ML-r2SCAN with HSE06's shift gives amorphous Ta73W13Mg14 oxide (remark: a learned potential made the glass; this method failed a lab check) an estimated E_g (Tauc) of 4.39 eV.

ML-r2SCAN with HSE06's shift predicts that (ZrO2)0.631(La2O3)0.161(SrO)0.179(Nb2O5)0.03 glass (remark: a learned potential made the glass; this method failed a lab check) has an estimated E_g (Tauc) of 4.96 eV.

ML-r2SCAN with HSE06's shift predicts that (TeO2)0.73(WO3)0.27 glass (remark: a learned potential made the glass; this method failed a lab check) has an estimated E_g (Tauc) of 3.53 eV.

ML-r2SCAN with HSE06's shift predicts that amorphous Ta58Ge33Y9 oxynitride with 14% N (remark: a learned potential made the glass; this method failed a lab check) has an estimated E_g (Tauc) of 4.05 eV.

ML-r2SCAN with HSE06's shift predicts that amorphous Zr72Al14Sr14 oxide (remark: a learned potential made the glass; this method failed a lab check) has an estimated E_g (Tauc) of 5.26 eV.

ML-r2SCAN with HSE06's shift gives Y27Te73 glass (at.%) (remark: a learned potential made the glass; this method failed a lab check) an estimated E_g (Tauc) of 1.21 eV.

ML-r2SCAN with HSE06's shift predicts that Ge8As23Te69 glass (at.%) (remark: a learned potential made the glass; this method failed a lab check) has an estimated E_g (Tauc) of 0.65 eV.

ML-r2SCAN with HSE06's shift predicts that Te0.59Al0.41O1.305N0.326 glass (remark: a learned potential made the glass; this method failed a lab check) has an estimated E_g (Tauc) of 3.35 eV.

ML-r2SCAN with HSE06's shift predicts that Mg0.39P0.32Al0.29O0.65N0.65 glass (remark: a learned potential made the glass; this method failed a lab check) has an estimated E_g (Tauc) of 4.65 eV.

ML-r2SCAN with HSE06's shift predicts that Sb45P13Te35Se7 glass (at.%) (remark: a learned potential made the glass; this method failed a lab check) has an estimated E_g (Tauc) of 0.51 eV.

ML-r2SCAN with HSE06's shift predicts that amorphous As71Mg17B7Zr5 oxide (remark: a learned potential made the glass; this method failed a lab check) has an estimated E_g (Tauc) of 4.60 eV.

ML-r2SCAN with HSE06's shift gives Si0.8Al0.11B0.09O1.429N0.314 glass (remark: a learned potential made the glass; this method failed a lab check) an estimated E_g (Tauc) of 5.98 eV.

ML-r2SCAN with HSE06's shift predicts that (SiO2)0.414(ZrO2)0.402(P2O5)0.136(Nb2O5)0.047 glass (remark: a learned potential made the glass; this method failed a lab check) has an estimated E_g (Tauc) of 5.00 eV.

ML-r2SCAN with HSE06's shift predicts that Ag28Ge21Se28S23 glass (at.%) (remark: a learned potential made the glass; this method failed a lab check) has an estimated E_g (Tauc) of 1.19 eV.

ML-r2SCAN with HSE06's shift gives non-crystalline Bi82Ge18 (at.%) (remark: a learned potential made the glass; this method failed a lab check) an estimated E_g (Tauc) of 0.74 eV.

ML-r2SCAN with HSE06's shift predicts that (SiO2)0.5(TeO2)0.48(B2O3)0.02 glass (remark: a learned potential made the glass; this method failed a lab check) has an estimated E_g (Tauc) of 3.84 eV.